Values estimated by a neural network for possibly hypothetical materials:

Y2ZrC2 [P-3m1, #164]
functional: ML-r2SCAN+rVV10
density ρ: 5.27 g/cc